Machine-learning estimates, not calculations

| crystal | symmetry | case | functional | result |
|---|---|---|---|---|
| β-Si3N4 | - | manganese at an interstitial site next to a carbon-for-silicon substitution (Mn(i)–C(Si)) | ML-estimated HSE06 | complex binding energy for (C(Si)-Mn(i))[+] from C(Si)[0] + Mn(i)[+] (energy cost of separating the pair) 1.88 eV |
| beta-Ga2O3 | C2/m | Li on Ga's site next to interstitial K | surrogate HSE06 | complex binding energy for (Li(Ga)-K(i))[-] from Li(Ga)[2-] + K(i)[+] (energy cost of separating the pair) 1.6 eV |
| bixbyite In2O3 | Ia-3, cubic | fluorine at an interstitial site next to cobalt at an interstitial site (F(i)–Co(i)) | surrogate HSE06 | complex binding energy for (Co(i)-F(i))[+] from Co(i)[2+] + F(i)[-] (energy cost of separating the pair) 1 eV |
| zinc-blende SiGe | F-43m | B on Ge's site next to W on Si's site, an ordered alloy | surrogate HSE06 | complex binding energy for neutral pair from neutral constituents (energy cost of separating the pair) 1.11 eV |
| θ-Al2O3 | C2/m | C on O's site next to Si on Al's site | ML-estimated HSE06 | complex binding energy for Fermi energy at the valence band edge (energy cost of separating the pair) -1.79 eV |
| w-AlN | - | scandium-for-aluminum substitution next to a calcium-for-aluminum substitution (Sc(Al)–Ca(Al)) | estimated HSE06 | complex binding energy for (Ca(Al)-Sc(Al))[0] from Ca(Al)[0] + Sc(Al)[0] (energy cost of separating the pair) 0.01 eV |
| α-quartz SiO2 | P3221 | Ga on Si's site next to interstitial H | ML-estimated HSE06 | complex binding energy for (Ga(Si)-H(i))[+] from Ga(Si)[0] + H(i)[+] (energy cost of separating the pair) 0.66 eV |
| wurtzite GaN | - | yttrium-for-gallium substitution next to a calcium-for-gallium substitution (Y(Ga)–Ca(Ga)) | ML-predicted HSE06 | complex binding energy for (Ca(Ga)-Y(Ga))[-] from Ca(Ga)[-] + Y(Ga)[0] (energy cost of separating the pair) -0.07 eV |
| cubic Y2O3 | Ia-3, cubic | lanthanum-for-yttrium substitution next to a hafnium-for-yttrium substitution (La(Y)–Hf(Y)) | surrogate HSE06 | complex binding energy for (Hf(Y)-La(Y))[2+] from Hf(Y)[+] + La(Y)[+] (energy cost of separating the pair) -0.07 eV |
| ferroelectric orthorhombic HfO2 | - | nitrogen at an interstitial site next to a tin-for-hafnium substitution (N(i)–Sn(Hf)) | estimated HSE06 | complex binding energy for (Sn(Hf)-N(i))[3+] from Sn(Hf)[0] + N(i)[3+] (energy cost of separating the pair) 0.57 eV |
| diamond-cubic Ge | - | hydrogen at an interstitial site next to chlorine at an interstitial site (H(i)–Cl(i)) | surrogate HSE06 | complex binding energy for Fermi energy at the conduction band edge (energy cost of separating the pair) 1.27 eV |
| 2H-WSe2 | - | zinc-for-tungsten substitution next to a beryllium-for-tungsten substitution (Zn(W)–Be(W)) | surrogate HSE06 | complex binding energy for Fermi energy at mid-gap (energy cost of separating the pair) 0.34 eV |
| zinc-blende ZnSe | F-43m | interstitial Cl next to interstitial O | ML-HSE06 | complex binding energy for (Cl(i)-O(i))[+] from Cl(i)[+] + O(i)[0] (energy cost of separating the pair) 0.53 eV |
| hexagonal La2O3 | P-3m1, trigonal | copper at an interstitial site next to a fluorine-for-oxygen substitution (Cu(i)–F(O)) | ML-predicted HSE06 | complex binding energy for neutral pair from neutral constituents (energy cost of separating the pair) 1.12 eV |
| zinc-blende GaAs | - | fluorine at an interstitial site next to a boron-for-gallium substitution (F(i)–B(Ga)) | estimated HSE06 | complex binding energy for (B(Ga)-F(i))[+] from B(Ga)[0] + F(i)[+] (energy cost of separating the pair) 0.27 eV |
| 3C-SiC | F-43m | Ni on C's site next to S on C's site | surrogate HSE06 | complex binding energy for (Ni(C)-S(C))[3+] from Ni(C)[+] + S(C)[2+] (energy cost of separating the pair) -0.68 eV |